| Formula | Method | Remark | Estimated Tauc band gap [eV] |
|---|---|---|---|
| amorphous Si64Ba23B13 oxide | ML-r²SCAN with HSE06's shift | a learned potential made the glass; this method failed a lab check | 6.42 |